- C14H15N3 [Cc]: ML-r²SCAN+rVV10 electron band mass 5.8 m_0
- orthorhombic InScMnS3 [Pnma, No. 62]: ML-r2SCAN electron band mass 1.50 m_0
- monoclinic CeSrK2O4 [P2/m, No. 10]: ML-r2SCAN electron band mass 33 m_0
- monoclinic Na2C6O6S2Cl4·2H2O [P2_1/c, No. 14]: ML-r²SCAN+rVV10 electron band mass 7.4 m_0
- monoclinic Mg4Ca2Sr3Ba6O25 [C2/c, No. 15]: ML-r2SCAN electron band mass 1.20 m_0
- trigonal La2BaO4 [P3m1, No. 156]: ML-r²SCAN+rVV10 electron band mass 1.01 m_0
- ZnBe4Te5 [P42/mmc], carriers: electrons: ML-HSE06 with spin-orbit coupling where it matters, over all directions electron band mass 0.38 m_0
- LaBiH2S2 [P-6m2]: ML-r2SCAN electron band mass 0.45 m_0